orthorhombic Ba₂InSb₂F [Pnma] / ML-r²SCAN+rVV10 / predicted E_g: 0.8 eV
orthorhombic MgSeO₃ [Pnma] / ML-r²SCAN+rVV10 / predicted E_g: 4.6 eV
orthorhombic ScPdGa₄ [Cmcm] / ML-r2SCAN / predicted E_g: 0.0 eV
Cs2LiAg [P21/m] / ML-r2SCAN / predicted E_g: 0.0 eV
hexagonal Al₂₁Bi₂Pd₃Rh₇ [P6₃mc] / ML-r2SCAN / predicted E_g: 0.0 eV
rhombohedral Ca₃Rh₂ [R-3] / ML-r2SCAN / predicted E_g: 0.0 eV
rhombohedral SnTi(InO₃)₂ [R-3] / ML-r2SCAN / predicted E_g: 1.7 eV
Al3Te2 [R-3m] / ML-r²SCAN+rVV10 / predicted E_g: 0.0 eV